Surrogate-model predictions

formula & space group & case & method & remark & result \\
\hline
wurtzite ZnO & P63mc & C on O's site next to Mg on Zn's site & ML-HSE06 & - & binding energy (positive if they attract) (Fermi level at the conduction band's bottom) -0.26 eV \\
4H-SiC & P63mc & P on Si's site next to interstitial vanadium (V, which isn't a vacancy) & ML-estimated HSE06 & - & binding energy (positive if they attract) (P_Si(+1) + vanadium_i(-1) → P_Si–vanadium_i(0)) 1.03 eV \\
beta-Ga2O3 & C2/m & Mo on Ga's site next to interstitial H & surrogate HSE06 & - & binding energy (positive if they attract) (between neutral defects) 0.1 eV \\
monoclinic HfO2 & P21/c & C on O's site next to W on Hf's site & ML-predicted HSE06 & shallow levels aren't counted & transition level above valence band (-2/-3) 5.64 eV \\
β-Si$_{3}$N$_{4}$ & - & complex of C at the N position and Sn at the Si position & estimated HSE06 & - & binding energy (positive if they attract) (C_N(+1) + Sn_Si(0) → C_N–Sn_Si(+1)) 0.32 eV \\
alpha-Al2O3 & R-3c & Fe on Al's site next to Ti on Al's site & ML-estimated HSE06 & shallow levels aren't counted & transition level above valence band (-2/-3) 7.8 eV \\
monoclinic ordered Hf$_{0.5}$Zr$_{0.5}$O$_{2}$ & Pc & complex of As at the Hf position and Ta at the Hf position, an ordered alloy & ML-predicted HSE06 & - & binding energy (positive if they attract) (As_Hf(-3) + Ta_Hf(0) → As_Hf–Ta_Hf(-3)) 0.34 eV \\
Ge & Fd-3m & Si migration by the interstitial mechanism, diamond-cubic, charge -2 & surrogate r2SCAN & - & migration barrier 0.7 eV \\